Surrogate-model predictions

Q: What does ML-estimated HSE06 give for a single Co interstitial as a nearest neighbour of H at an interstitial site in rhombohedral LaAlO3 (remark: shallow levels aren't counted)?
A: The transition level above valence band (0/-1) is 4.62 eV.

Task: estimate the estimated HSE06 result for the Zn_Hf-O_i pair in HfSiO4 (I41/amd) (remark: shallow levels aren't counted).
Answer: 0/-1 ionization level above the VBM 1.67 eV

Task: estimate the ML-estimated HSE06 result for a complex of the Mo-on-Ga substitution and substitutional F on the O site at nearest-neighbour separation in beta-Ga2O3 (C2/m) (remark: shallow levels aren't counted).
Answer: +2/+1 ionization level above the VBM 2.58 eV

Task: estimate the ML-estimated HSE06 result for Se substituting for Si as a nearest neighbour of substitutional Ga on the Si site in diamond cubic Si (Fd-3m) (remark: shallow levels aren't counted).
Answer: ε(+1/0) referenced to the valence band edge 0.97 eV

Task: estimate the ML-predicted HSE06 result for the Sn_Al-Mn_i complex in 2H-AlN (remark: shallow levels aren't counted).
Answer: transition level above valence band (+3/+2) 1.34 eV

Q: What does ML-HSE06 give for substitutional Ga on the Zn site and one W atom in place of a host In atom on neighbouring sites in InGaZnO4 (P2/m) (an ordered alloy) (remark: shallow levels aren't counted)?
A: The transition level above valence band (+3/+2) is 2.31 eV.

Q: What does ML-estimated hybrid DFT (HSE06) give for a pair made of an interstitial vanadium atom and an interstitial Be atom in h-BN (P6_3/mmc) (remark: shallow levels aren't counted)?
A: The transition level above valence band (0/-1) is 5.03 eV.

Q: What does ML-predicted HSE06 give for a nearest-neighbor pair of an extra, interstitial Cl atom and a V_Si vacancy in 3C-SiC (F-43m) (remark: shallow levels aren't counted)?
A: The transition level above valence band (+1/0) is 0.52 eV.

Task: estimate the estimated HSE06 result for a complex of Sc replacing a Si atom and interstitial Co in sinoite (Si2N2O) (remark: shallow levels aren't counted).
Answer: transition level for -1/-2 relative to the VBM 5.69 eV

Q: What does ML-HSE06 give for a Ni interstitial beside Mo substituting for Zn in ZnTe (F-43m) (remark: shallow levels aren't counted)?
A: The +2/+1 level, VBM-referenced is 0.29 eV.

Q: What does ML-predicted HSE06 give for a nearest-neighbor pair of a Mn atom at an interstitial site and Ge on the Al site in θ-Al2O3 (remark: shallow levels aren't counted)?
A: The thermodynamic charge transition level (0/-1) from the valence band is 5.28 eV.

Q: What does estimated HSE06 give for the nearest-neighbour pair of Hf on the Ga sublattice and an empty As lattice site in In0.5Ga0.5As, with In and Ga in alternate (001) planes (the real alloy is mostly random) (remark: shallow levels aren't counted)?
A: The +1/0 charge-state transition energy above the VBM is 0.44 eV.

Task: estimate the ML-estimated HSE06 result for a complex of substitutional tin on the hafnium sublattice and a N_i interstitial in baddeleyite-type HfO2 (remark: shallow levels aren't counted).
Answer: ε(+3/+2) referenced to the valence band edge 1.19 eV

Task: estimate the ML-estimated HSE06 result for As on Ga's site next to interstitial vanadium (V, which isn't a vacancy) in wurtzite GaN (P63mc) (remark: shallow levels aren't counted).
Answer: (5+/4+) level relative to the valence band maximum 0.46 eV

Task: estimate the ML-predicted HSE06 result for a complex of Ca occupying one Si site and B occupying one Si site at nearest-neighbour separation in α-quartz SiO2 (remark: shallow levels aren't counted).
Answer: ε(+1/0) referenced to the valence band edge 0.85 eV

Task: estimate the ML-HSE06 result for substitutional Te on the C sublattice beside a Te_C substitution in C (Fd-3m) (remark: shallow levels aren't counted).
Answer: transition level above valence band (+4/+2) 0.73 eV

Q: What does estimated HSE06 give for the As_Zr-Ca_Zr pair in monoclinic ZrO2 (remark: shallow levels aren't counted)?
A: The transition level above valence band (-1/-3) is 3.56 eV.

Task: estimate the estimated HSE06 result for a nearest-neighbor pair of nitrogen on the oxygen site and substitutional manganese on the zinc sublattice in wurtzite ZnO (remark: shallow levels aren't counted).
Answer: ε(+1/0) above the valence band maximum 1.02 eV

Task: estimate the ML-predicted HSE06 result for a vacancy of Hf next to interstitial O in HfZrO4 (Pc) (an ordered alloy) (remark: shallow levels aren't counted).
Answer: E(0/-1) − E_VBM 1.83 eV

Task: estimate the estimated HSE06 result for substitutional W on the Sr site as a nearest neighbour of the Ti monovacancy in tetragonal SrTiO3 (remark: shallow levels aren't counted).
Answer: +3/0 charge-state transition energy above the VBM 0.93 eV

Q: What does surrogate HSE06 give for the Mn_Sn-V_Sn complex in rutile SnO2 (P42/mnm) (remark: shallow levels aren't counted)?
A: The ε(-1/-3) referenced to the valence band edge is 2.25 eV.

Q: What does ML-estimated HSE06 give for the Sb_Sc-Zr_Sc complex in bixbyite Sc2O3 (remark: shallow levels aren't counted)?
A: The position of the +1/-1 level above the VBM is 4.75 eV.

Q: What does ML-predicted HSE06 give for the Ge_Y-Nb_Y complex in bixbyite Y2O3 (remark: shallow levels aren't counted)?
A: The transition level above valence band (-1/-2) is 4.97 eV.

Task: estimate the ML-HSE06 result for a complex of C on the Si site and a H atom at an interstitial site in zircon, ZrSiO4 (remark: shallow levels aren't counted).
Answer: transition level above valence band (+2/+1) 0.06 eV

Task: estimate the surrogate HSE06 result for an extra N atom between lattice sites with Ag at a site normally held by Zn as its nearest neighbour in zinc-blende ZnSe (remark: shallow levels aren't counted).
Answer: E(+1/0) − E_VBM 0.38 eV

Q: What does ML-HSE06 give for Cl substituting for As next to an As vacancy in zinc-blende GaAs (remark: shallow levels aren't counted)?
A: The +1/0 ionization level above the VBM is 1.14 eV.

Task: estimate the ML-HSE06 result for the first-neighbour pair formed by the Ga_F substitutional defect and N substituting for F in CaF2 (Fm-3m) (remark: shallow levels aren't counted).
Answer: E(-2/-3) − E_VBM 7.46 eV

Q: What does ML-predicted HSE06 give for B occupying one Ce site as a nearest neighbour of substitutional Lu on the Ce site in fluorite CeO2 (remark: shallow levels aren't counted)?
A: The 0/-2 charge-state transition energy above the VBM is 1.22 eV.

Q: What does estimated HSE06 give for C on S's site next to K on W's site in bulk 2H-WS2 (remark: shallow levels aren't counted)?
A: The ε(-1/-2) − E_V is 1.09 eV.

Task: estimate the ML-estimated HSE06 result for As on Te's site next to Zn on Cd's site in zinc-blende CdTe (remark: shallow levels aren't counted).
Answer: ε(+1/-1) above the valence band maximum 0.26 eV

Q: What does surrogate HSE06 give for phosphorus in place of one indium atom beside nickel substituting for indium in zinc-blende InP (remark: shallow levels aren't counted)?
A: The transition level above valence band (+1/0) is 1.18 eV.